Estimated by a model fitted to DFT

ML-estimated r²SCAN+rVV10 gives hexagonal MnSb(101̄0) deposited on tetragonal Si₃Ge(210) [diamond structure (310)] (remark: this method failed a lab check: work of separation) a work of separation per unit area of 1.82 J m⁻².
ML-estimated r²SCAN+rVV10 predicts that hexagonal NbN(101̄0) deposited on B₂₇-TiB(001) has a work of separation per unit area of 3.09 J m⁻².
ML-estimated r²SCAN+rVV10 gives bcc Mo(110) deposited on cubic ErSb(100) a work of separation per unit area of 2.54 J m⁻².
ML-estimated r²SCAN+rVV10 predicts that cubic LaN(100) deposited on kesterite Cu₂ZnSnS₄(001) has a work of separation per unit area of 1.63 J m⁻².